crystal & theory & interfacial energy σ [J/m2] \\
\hline
interface between erbium antimonide and indium arsenide (001) & ML-r²SCAN & -0.01 \\
interface between ZrW₂ and silicon(001), with Hf segregated at the interface & ML-r²SCAN & -0.04 \\
interface between scandium monosilicide and InAlP₂(110) & ML-r²SCAN & -0.17 \\
interface between niobium carbide and zinc telluride (001) & ML-r²SCAN & 0.99 \\
interface between trinickel boride and silicon(110) & ML-r²SCAN & -0.09 \\
interface between V₃Ir and 6H-SiC(0001) & ML-r²SCAN & 2.08 \\
interface between LaCu₂ and silicon(110), with Sc segregated at the interface & ML-r²SCAN & -0.56 \\
HfRu on AlGaSb2(001) & ML-r²SCAN & 0.92 \\